ordered W0.25Mo0.75Se0.5S1.5 [P-6m2] / ML-r2SCAN+rVV10 and r2SCAN / maximum shear piezoelectric charge constant 0.6 pC/N
ordered YUTe0.2Se0.2S1.6 [I4mm] / ML-DFT-r2SCAN / volume 24 Å3/atom
Si6H22C14N8O11 [P-1] / ML-r2SCAN+rVV10 shifted to the HSE06 gap / direct absorption onset at α = 10 μm⁻¹ 5.5 eV
SnRuO2(TeO3)2 [Aem2] / ML-r2SCAN shifted to the HSE06 gap / long-wavelength refractive index 2.3
B20H16N2 [P2_1] / ML-DFT-r2SCAN / r2SCAN band gap without spin-orbit coupling 4.1 eV
Lu5Zn5AgGe7 [P-6m2] / ML-DFT-r2SCAN / imaginary part of the dielectric function at 633 nm 24
La3ZnGa [C2/m] / ML-DFT-r2SCAN / ρ0λ product 30 ×10⁻¹⁶ Ω m²
RhAgAs [P4/nmm] / ML-DFT-r2SCAN / 550 nm reflectance 47 %